Values estimated by a neural network for known or invented materials (not first-principles results):

ML-r2SCAN+rVV10 with HSE06 band edges run on tetragonal Ta2Si (101) on hexagonal MoS2 (0001) (remark: this method failed a lab check) finished: Φ_Bn = 0.55 eV